Throughout this document, values are a machine-learned model's estimates of what the named functional would produce, not calculations or measurements. Some random noise has been added.

Q: What is the estimated r2SCAN+rVV10 work of adhesion (energy per area to part the interface into relaxed surfaces, leaving the impurity where the energy is lower) for W(110) deposited over 8.0e14 atoms/cm² of O on Ta2B(101) (CuAl2 structure) (remark: this method has passed no lab check, and failed one on pairs that react)? A: 2.67 J/m2.
Estimated r2SCAN puts the interfacial work of separation for a film of W(110) on SiO2(111) (α-cristobalite structure) with 10.5 atoms of C per square nanometre at the interface (remark: not checked against measurements) at 0.8 J/m2.
Going by estimated r2SCAN+rVV10, the relaxed work of separation (cost per unit area of detaching the film, with the impurity on the more favourable face) for NbN(110) (rock salt structure) coated with Cr(110), with 3.1 atoms/nm² of Cr at the boundary (remark: this method has passed no lab check, and failed one on pairs that react) should be about 4.3 J/m2.
System: an interface holding 3.4e14 N atoms per square centimetre between Zn(0001) and Li2O(110) (antifluorite structure) (remark: not checked against measurements); functional: estimated r2SCAN; work of separation (relaxed, with the impurity staying on whichever surface gives the lower energy): 1.2 J/m².
